Estimates for ideal, clean interfaces

Within surrogate r2SCAN+rVV10, fcc gold(111) grown on cubic niobium-germanium(110) is found to have a work of separation of 3.9 J/m².
Within surrogate r2SCAN+rVV10, Im-3m Fe(110) on I4/mcm Zr2Ni(211) is found to have a work of separation of 4.43 J/m².
Within surrogate r2SCAN+rVV10, hexagonal LaCu<sub>2</sub>(10-11) grown on hexagonal niobium nitride (10-10) is found to have a work of separation of 2.41 J/m².
platinum(111)/ruthenium dioxide (101) (rutile structure) was studied in surrogate r2SCAN+rVV10 (remark: this method has passed no lab check, and failed one on pairs that react), where its work of separation equals 1.89 J/m².
Within surrogate r2SCAN+rVV10, Im-3m Ta(111) on Pm-3m SrHg(100) is found to have a work of separation of 2.51 J/m².
indium monoselenide (0001) [P6<sub>3</sub>/mmc] grown on rhombohedral KDyS<sub>2</sub>(0001) was studied in surrogate r2SCAN+rVV10, where its work of separation equals 0.23 J/m².
Within surrogate r2SCAN+rVV10, vanadium(110)/zinc metatitanate (0001) (ilmenite structure) (remark: this method failed a lab check: a work of adhesion's change between two substrates) is found to have a work of separation of 2.13 J/m².
Within surrogate r2SCAN+rVV10, cubic SrMg(110) grown on tetragonal Sm<sub>2</sub>O<sub>2</sub>Te(103) (remark: this method failed a lab check: work of separation) is found to have a work of separation of 1.08 J/m².
Within surrogate r2SCAN+rVV10, tetragonal RuIn<sub>3</sub>(101) grown on orthorhombic barium zinc fluoride (010) is found to have a work of separation of 0.45 J/m².
Within surrogate r2SCAN+rVV10, fcc gold(110) grown on TiSi2-type RuAl<sub>2</sub>(001) (remark: this method failed a lab check: work of separation) is found to have a work of separation of 2.79 J/m².
Fm-3m Rh(110) on P6/mmm TaB2(10-11) was studied in surrogate r2SCAN+rVV10, where its work of separation equals 4.22 J/m².
Within surrogate r2SCAN+rVV10, orthorhombic SrSn(001) grown on CaCu5-type YCo<sub>5</sub>(11-21) is found to have a work of separation of 2.17 J/m².